## cubic ZrCoRhAl (#216)
ML-r2SCAN, quasi-harmonic to first order results
direction-averaged linear expansion coefficient αL(300 K) computed with the r2SCAN functional: 8.4 ×10⁻⁶ K⁻¹

## triclinic Mg3Ti6Zn8Ir4 (#2)
ML-r2SCAN, quasi-harmonic to first order results
direction-averaged linear expansion coefficient αL(300 K) computed with the r2SCAN functional: 11.5 ×10⁻⁶ K⁻¹

## MnSi (P213)
ML-r2SCAN, quasi-harmonic to first order results
direction-averaged linear expansion coefficient αL(300 K) computed with the r2SCAN functional: 9.7 ×10⁻⁶ K⁻¹

## cubic Li3TiN2 (#206)
ML-r2SCAN, quasi-harmonic to first order results
direction-averaged linear expansion coefficient αL(300 K) computed with the r2SCAN functional: 15.5 ×10⁻⁶ K⁻¹